The following values are all machine-learning estimates of the named functional's results, rather than calculations or measurements. Some random noise has been added.

ML-estimated r²SCAN | Sn (100)/Si3N4 (0001) (β-silicon nitride type) with phosphorus at 1.12 monolayer coverage between film and substrate (remark: not checked against measurements) | interfacial work of separation | 0.58 J m⁻²
ML-estimated r²SCAN predicts the segregation energy (final minus initial energy as the dopant leaves the semiconductor interior for the best interface site) for beryllium at a site normally held by Si located at the Si (110)/Er3Si5 boundary (remark: an idealized interface) to be -1.8 eV.
The entry for one carbon atom in an interstitial position at the buried interface of NbSi2-covered SiGe (110) (remark: an idealized interface) records the ML-estimated r²SCAN dopant segregation energy (positive if the dopant prefers the semiconductor interior to every interface site) as about -1.4 eV.
ML-estimated HSE puts the binding energy (neutral pair from neutral constituents, > 0 is attractive) for a lithium–sulfur defect pair (Liᵢ–S_As) in zinc blende GaAs at 0.60 eV.
If ML-estimated r²SCAN is used for gallium substituting for Si sitting between the IrSn film and the Si (100) surface (remark: an idealized interface), the resulting segregation energy (best interface site versus semiconductor bulk, negative values favour pile-up) is -0.9 eV.
The ML-estimated HSE prediction for the binding energy (energy cost of separating the pair) for neutral defects of the Na_i–Na_i center in 2H-WSe2 (P6_3/mmc) is 0.9 eV.
Property: association energy (energy cost of separating the pair) for neutral defects; system: a N vacancy paired with Si-site La in sinoite (Si₂N₂O); ML-estimated HSE value: about 3.46 eV.
Entry for S incorporated on the O sublattice adjacent to a missing In atom (SO–VIn) in IGZO (P2/m, No. 10, ordered alloy phase): ML-estimated HSE complex binding energy (isolated defects minus complex) for neutral defects = about 2.9 eV.
In ML-estimated r²SCAN, the best-site segregation energy (interface minus semiconductor interior) associated with platinum at an interstitial site at the interface between ZrGe2 and Ge (100) (remark: an idealized interface) is about -2.2 eV.
